Machine-learning estimates, not calculations

* Fm-3m Rb2O(110) on Pnma LaYO3(100): ML-estimated r2SCAN+rVV10 interfacial work of separation 1.03 J m⁻²
* TlCl(100) deposited on InGaP2(112) [zincblende (110)]: ML-estimated r2SCAN+rVV10 interfacial work of separation 0.42 J m⁻²